Machine-learning estimates, not calculations

alpha-quartz SiO2 in P3221, nearest-neighbour pair of a single F atom replacing O and the Na_Si substitutional defect by estimated HSE06 (remark: shallow levels aren't counted) -> transition level above valence band (-1/-2) 3.61 eV
β-Si3N4, B on Si's site next to interstitial Fe by ML-HSE06 (remark: shallow levels aren't counted) -> transition level for +2/+1 relative to the VBM 0.67 eV